Calculated results with some random noise added

wurtzite BeO (space group P63mc), vacancy of Be next to a vacancy of O by approximate HSE06 hybrid DFT → complex binding energy for neutral defects (> 0 is attractive) 7.42 eV
ZrHfO4 (space group Pc), Al_Zr–La_Hf, chemically ordered alloy by approximate HSE06 hybrid DFT (remark: the host may rearrange around Al_Zr–La_Hf(0)) → complex binding energy for neutral defects (> 0 is attractive) 1.33 eV
C (space group Fd-3m), As on C's site next to As on C's site by approximate HSE06 hybrid DFT → complex binding energy for p-type limit, EF = Ev (> 0 is attractive) -2.96 eV
Si-I, B_Si–Bi_Si by approximate HSE06 hybrid DFT → complex binding energy for neutral defects (> 0 is attractive) 1.42 eV
baddeleyite-type HfO2, In_Hf–Ti_Hf by approximate HSE06 hybrid DFT → complex binding energy for In_Hf^{1-} + Ti_Hf^{1-} -> (In_Hf–Ti_Hf)^{2-} (> 0 is attractive) 0.03 eV
ZB GaAs, C_As–Ga_As by approximate HSE06 hybrid DFT → complex binding energy for C_As^{1-} + Ga_As^{0} -> (C_As–Ga_As)^{1-} (> 0 is attractive) 0.5 eV
zinc-blende SiGe, V_Si–O_i, chemically ordered alloy by approximate HSE06 hybrid DFT (remark: v_Si–O_i(-1) can rearrange into a lower defect) → complex binding energy for V_Si^{1-} + O_i^{0} -> (V_Si–O_i)^{1-} (> 0 is attractive) 1.18 eV
zinc-blende BN, O_N–V_B by approximate HSE06 hybrid DFT → complex binding energy for O_N^{1+} + V_B^{0} -> (O_N–V_B)^{1+} (> 0 is attractive) 1.3 eV
zinc-blende GaP (space group F-43m), V_P–H_i by approximate HSE06 hybrid DFT (remark: v_P–H_i can rearrange into a lower defect; v_P can rearrange into a lower defect) → complex binding energy for p-type limit, EF = Ev (> 0 is attractive) 1.09 eV
antiferrodistortive TiSrO3, V_Sr–H_i by approximate HSE06 hybrid DFT (remark: sensitive to the host's soft mode; the perfect host can distort, which the reference lacks) → complex binding energy for V_Sr^{2-} + H_i^{1+} -> (V_Sr–H_i)^{1-} (> 0 is attractive) 1.01 eV
4H-SiC (space group P6_3mc), P_Si–H_i by approximate HSE06 hybrid DFT → complex binding energy for P_Si^{1+} + H_i^{1-} -> (P_Si–H_i)^{0} (> 0 is attractive) 0.75 eV
B4 ZnO, Al_Zn–Mg_Zn by approximate HSE06 hybrid DFT → complex binding energy for Al_Zn^{1+} + Mg_Zn^{0} -> (Al_Zn–Mg_Zn)^{1+} (> 0 is attractive) 0.09 eV
alpha-quartz GeO2 (space group P3_121), P_Ge–Si_Ge by approximate HSE06 hybrid DFT → complex binding energy for P_Ge^{1+} + Si_Ge^{0} -> (P_Ge–Si_Ge)^{1+} (> 0 is attractive) 0.23 eV
quartz (SiO2) (space group P3_221), N_O–Cu_i by approximate HSE06 hybrid DFT → complex binding energy for N_O^{0} + Cu_i^{2+} -> (N_O–Cu_i)^{2+} (> 0 is attractive) 0.8 eV
cubic In2O3, Zn_In–V_O by approximate HSE06 hybrid DFT → complex binding energy for neutral defects (> 0 is attractive) 2.97 eV
α-Al2O3 (space group R-3c), Cl_O–V_Al by approximate HSE06 hybrid DFT (remark: Cl_O–v_Al(+2) can rearrange into a lower defect; Cl_O–v_Al can rearrange into a lower defect; the host may rearrange around v_Al(+1); v_Al can rearrange into a lower defect) → complex binding energy for Cl_O^{1+} + V_Al^{1+} -> (Cl_O–V_Al)^{2+} (> 0 is attractive) 2.99 eV
zinc-blende GaSb (space group F-43m), vacancy of Sb next to interstitial H by approximate HSE06 hybrid DFT (remark: v_Sb–H_i can rearrange into a lower defect; v_Sb can rearrange into a lower defect) → complex binding energy for neutral defects (> 0 is attractive) 2.41 eV
monoclinic Ga2O3, F_O–O_i by approximate HSE06 hybrid DFT (remark: F_O–O_i(-1) has rearranged away from the named sites) → complex binding energy for F_O^{1+} + O_i^{2-} -> (F_O–O_i)^{1-} (> 0 is attractive) 2.75 eV
Cu2O (space group Pn-3m), Na_Cu–Zn_Cu by approximate HSE06 hybrid DFT → complex binding energy for Na_Cu^{0} + Zn_Cu^{0} -> (Na_Cu–Zn_Cu)^{0} (> 0 is attractive) 0.25 eV
α-GaN, Sc_Ga–V_Ga by approximate HSE06 hybrid DFT (remark: Sc_Ga–v_Ga can rearrange into a lower defect) → complex binding energy for Sc_Ga^{0} + V_Ga^{1-} -> (Sc_Ga–V_Ga)^{1-} (> 0 is attractive) 0.03 eV
tungstenite (WS2) (space group P6_3/mmc), N_S–O_S by approximate HSE06 hybrid DFT (remark: N_S–O_S(0) has its parts in two layers) → complex binding energy for p-type limit, EF = Ev (> 0 is attractive) 0.01 eV
zinc-blende InP, Mg_In–V_In by approximate HSE06 hybrid DFT (remark: Mg_In–v_In(0) can rearrange into a lower defect; the host may rearrange around Mg_In–v_In(0); Mg_In–v_In can rearrange into a lower defect; v_In(0) can rearrange into a lower defect; the host may rearrange around v_In(0); v_In can rearrange into a lower defect) → complex binding energy for neutral defects (> 0 is attractive) 1.81 eV
ZnGaInO4 (space group P2/m), Al_Zn–V_In, chemically ordered alloy by approximate HSE06 hybrid DFT (remark: Al_Zn–v_In(0) can rearrange into a lower defect; Al_Zn–v_In can rearrange into a lower defect; the host may rearrange around v_In(0)) → complex binding energy for neutral defects (> 0 is attractive) 1.17 eV
CuAu-I ordered InGaAs2 (space group P-4m2), S on As's site next to interstitial H, an ordered alloy by approximate HSE06 hybrid DFT → complex binding energy for neutral defects (> 0 is attractive) 0.6 eV
wurtzite AlN (space group P63mc), Ge on Al's site next to S on N's site by approximate HSE06 hybrid DFT → complex binding energy for Ge_Al^{1-} + S_N^{1+} -> (Ge_Al–S_N)^{0} (> 0 is attractive) 1.05 eV
2H-WSe2 (space group P63/mmc), Mo on W's site next to a vacancy of Se by approximate HSE06 hybrid DFT → complex binding energy for Mo_W^{0} + V_Se^{0} -> (Mo_W–V_Se)^{0} (> 0 is attractive) -0.13 eV
anatase TiO2 (space group I4_1/amd), Nb_Ti–V_Ti by approximate HSE06 hybrid DFT (remark: the host may rearrange around Nb_Ti–v_Ti(0); the host may rearrange around v_Ti(0)) → complex binding energy for neutral defects (> 0 is attractive) 1.66 eV
monoclinic ZrO2, Ge_Zr–Nb_Zr by approximate HSE06 hybrid DFT → complex binding energy for Ge_Zr^{0} + Nb_Zr^{1+} -> (Ge_Zr–Nb_Zr)^{1+} (> 0 is attractive) 0.13 eV